Machine-learning estimates, not calculations

Q: What does estimated HSE06 give for substitutional Na on the Zn site with substitutional Na on the Zn site as its nearest neighbour in zinc-blende ZnS?
A: The complex binding energy with E_F at the valence band's top is -0.03 eV.

Q: What does surrogate HSE06 give for substitutional indium on the carbon sublattice paired with indium on the carbon site in diamond?
A: The binding energy in the neutral charge state is 3.48 eV.

Q: What does surrogate HSE06 give for a complex of Cl at a C site and Cr at a Si site in 4H-SiC (remark: shallow levels aren't counted)?
A: The ε(0/-1) referenced to the valence band edge is 2.63 eV.

Q: What does estimated HSE06 give for gallium in place of one hafnium atom paired with an O_i interstitial in HfZrO4 in Pc (an ordered alloy)?
A: The complex binding energy for total charge -1 is 0.44 eV.

Task: estimate the surrogate HSE06 result for the -2 state of the Be_Zn–V_Zn complex in zinc-blende ZnSe.
Answer: diffusion barrier 1.47 eV

Q: What does ML-HSE06 give for the In_Be-V_Be pair in wurtzite BeO in P63mc (remark: shallow levels aren't counted)?
A: The transition level above valence band (-1/-3) is 8.49 eV.

Task: estimate the estimated HSE06 result for the 1NN complex of In occupying one Zr site with the Sr-on-Zr substitution in monoclinic ZrO2.
Answer: binding energy in the neutral charge state 0.85 eV

Q: What does ML-predicted HSE06 give for the C_O-Ga_La complex in hexagonal La2O3?
A: The binding energy (attraction positive) for C_O(+2) + Ga_La(0) → C_O–Ga_La(+2) is 1.91 eV.

Task: estimate the estimated HSE06 result for Pd on Si's site next to interstitial Na in silicon (remark: shallow levels aren't counted).
Answer: location of ε(+1/0) above the valence band edge 0.52 eV

Q: What does ML-predicted HSE06 give for a complex of a vacancy on the Ga sublattice and the Nb-on-Ga substitution at nearest-neighbour separation in wurtzite GaN in P63mc?
A: The binding energy of the complex formed via Nb_Ga(+1) + v_Ga(-2) → Nb_Ga–v_Ga(-1) is 3.14 eV.

Task: estimate the estimated HSE06 result for C on the O site paired with Mg on the Ti site in rutile TiO2 in P42/mnm.
Answer: binding energy (attraction positive) for C_O(-1) + Mg_Ti(-2) → C_O–Mg_Ti(-3) -0.33 eV

Q: What does ML-predicted HSE06 give for Li on Al's site next to O on Al's site in α-Al2O3 (remark: shallow levels aren't counted)?
A: The transition level above valence band (-4/-5) is 5.79 eV.

Q: What does estimated HSE06 give for a complex of Zn on the Si sublattice and substitutional F on the O site at nearest-neighbour separation in α-quartz SiO2 in P3221 (remark: shallow levels aren't counted)?
A: The transition level above valence band (0/-1) is 1.51 eV.

Q: What does ML-predicted HSE06 give for one B atom in place of a host In atom adjacent to substitutional As on the In site in zinc-blende InP in F-43m?
A: The equilibrium binding energy at mid-gap is 0.08 eV.

Task: estimate the surrogate HSE06 result for a complex of the In-on-Ge substitution and Al on the Ge sublattice at nearest-neighbour separation in diamond-cubic Ge in Fd-3m.
Answer: binding energy (positive if they attract) (Al_Ge(-1) + In_Ge(-1) + h⁺ → Al_Ge–In_Ge(-1)) -0.27 eV

Task: estimate the estimated r2SCAN result for Ta_Ga + V_Ga complex [+1] in GaSb (zinc-blende).
Answer: diffusion barrier 1.78 eV